| Crystal | Theory | Remark | Energy of formation [eV atom⁻¹] |
|---|---|---|---|
| amorphous Zr71H29 oxynitride with 16% N | ML-r2SCAN+rVV10 | a learned potential made the glass | -2.97 |